ML estimates

crystal & method & remark & result \\
\hline
YAg in contact with Ge(111) & ML-r²SCAN & - & interfacial energy -1.01 J m-2 \\
Te-S-Ga-Si glass (39 at.% S, 7 at.% Ga and 3 at.% Si, balance Te) & ML-r2SCAN+D3 & a learned potential made the glass & form. energy -0.07 eV per atom \\